Estimated by a model fitted to DFT

β-Si₃N₄, Yᵢ diffusion, charge state +3 / ML-predicted HSE06 / migration barrier 0.3 eV
4H-SiC, diffusion of carbon-site magnesium via carbon vacancies, charge state -4 / surrogate r2SCAN / migration barrier 4.31 eV
ZrN [Fm-3m], Ru migration by the vacancy mechanism, rock-salt, on Zr's site, paired with a vacancy of Zr / ML-r2SCAN / migration barrier 3.72 eV
SnO [P4/nmm], vanadium migration by the interstitial mechanism, tetragonal, charge +4 / surrogate r2SCAN / migration barrier 1.07 eV
diamond-cubic Si, Cᵢ diffusion, charge state -2 / surrogate r2SCAN / migration barrier 0.62 eV
zinc blende InP, Srᵢ diffusion, charge state +2 / surrogate r2SCAN / migration barrier 1.38 eV
rutile GeO₂, diffusion of germanium-site antimony via germanium vacancies, charge state -3 / ML-estimated r2SCAN / migration barrier 3.04 eV
bixbyite Y₂O₃, Mgᵢ diffusion, charge state 0 / estimated r2SCAN / migration barrier 1.12 eV
zinc blende GaAs, diffusion of arsenic-site oxygen via arsenic vacancies, charge state 0 / surrogate HSE06 / migration barrier 2.69 eV
ordered zinc blende SiGe, Pdᵢ diffusion, charge state +2 / ML-r2SCAN / migration barrier 0.6 eV
hexagonal BN, diffusion of nitrogen-site bromine via nitrogen vacancies, charge state +3 / ML-estimated HSE06 / migration barrier 4.52 eV
garnet Y₃Al₅O₁₂, Wᵢ diffusion, charge state +1 / ML-r2SCAN / migration barrier 1.25 eV
rock salt TaC, diffusion of carbon-site silicon via carbon vacancies / estimated r2SCAN / migration barrier 3.97 eV
zinc blende AlAs, diffusion of aluminum-site zirconium via aluminum vacancies, charge state -2 / surrogate r2SCAN / migration barrier 1.97 eV
fluorite-type CaF₂, Srᵢ diffusion, charge state +2 / ML-estimated r2SCAN / migration barrier 2.42 eV
θ-Al₂O₃, Coᵢ diffusion, charge state +1 / ML-r2SCAN / migration barrier 0.3 eV
zinc blende CdTe, Reᵢ diffusion, charge state 0 / estimated HSE06 / migration barrier 0.93 eV
bixbyite Sc₂O₃, Cᵢ diffusion, charge state +2 / estimated r2SCAN / migration barrier 1.74 eV
orthorhombic Si₂N₂O, Taᵢ diffusion, charge state +3 / ML-estimated r2SCAN / migration barrier 1.28 eV
ZrO2 [P21/c], N migration by the interstitial mechanism, monoclinic, charge -1 / ML-r2SCAN / migration barrier 1.96 eV
Nb [Im-3m], F migration by the interstitial mechanism, bcc / estimated r2SCAN / migration barrier 0.72 eV
zinc blende GaP, Geᵢ diffusion, charge state -2 / ML-estimated r2SCAN / migration barrier 0.99 eV
orthorhombic YF₃, Sᵢ diffusion, charge state +2 / estimated HSE06 / migration barrier 1.2 eV
α-quartz SiO₂, Luᵢ diffusion, charge state +1 / estimated r2SCAN / migration barrier 0.64 eV
Ge [Fd-3m], Hf migration by the interstitial mechanism, diamond-cubic, charge +1 / estimated r2SCAN / migration barrier 1.81 eV
ordered ferroelectric HfZrO₄, Biᵢ diffusion, charge state +3 / estimated r2SCAN / migration barrier 1.93 eV
zinc blende ZnTe, Brᵢ diffusion, charge state +1 / estimated r2SCAN / migration barrier 0.66 eV
polar orthorhombic HfO₂, Cuᵢ diffusion, charge state 0 / surrogate r2SCAN / migration barrier 1.17 eV